These calculated values have been blurred a little, so none is exact

monoclinic hafnium(IV) oxide, Mg substitutional on Hf next to a Si substitutional on Hf
functional: approximate HSE06
remark: the host may rearrange around Mg_Hf–Si_Hf(0)
Eb for neutral pair from neutral constituents (energy cost of separating the pair): 1.41 eV

gallium mononitride, C substitutional on N next to a Ga vacancy
functional: approximate HSE06
remark: C_N–v_Ga(+4) can rearrange into a lower defect; C_N–v_Ga(+2) can rearrange into a lower defect; C_N–v_Ga can rearrange into a lower defect
trap depth Ec − Et (4+/2+): 2.71 eV